Estimates for ideal, clean interfaces

* Pd (110) (Fm-3m)/NbSi2 (0001) (P6222) junction: surrogate r2SCAN+rVV10 work of separation 4.26 J/m²